# Estimates from a network trained on simulations for real and hypothetical materials

When C₂₀H₂₀CuN₁₀O₈ (space group P1̄, triclinic) is calculated with ML-r2SCAN+rVV10, the effective hole mass is 20.4 m0.
We ran ML-r2SCAN+rVV10 on MFM-300(V(IV)) (C₁₆H₆O₁₀V₂) and found that its effective hole mass is 4.3 m0.
When TlBiCo₂Cl₈ (space group P6̄m2, hexagonal) is calculated with ML-r2SCAN+U+rVV10, the effective hole mass is 5.4 m0.
We ran ML-r²SCAN on Li2YSbS4 (space group Imma) and found that its effective hole mass is 0.52 m0.
We ran ML-r²SCAN on Ca₂ZrTiO₆ (space group P4mm, tetragonal) and found that its effective hole mass is 1.75 m0.
When K₃Y₂In₃PtSe₁₀ (space group P2₁2₁2₁, orthorhombic) is calculated with ML-r2SCAN+rVV10, the effective hole mass is 2.62 m0.
When LiAgTe (space group Pnma) is calculated with ML-r2SCAN+rVV10, the effective hole mass is 0.45 m0.
When Er₃TeCl₇ (space group P3̄m1, trigonal) is calculated with ML-r2SCAN+rVV10, the effective hole mass is 2.19 m0.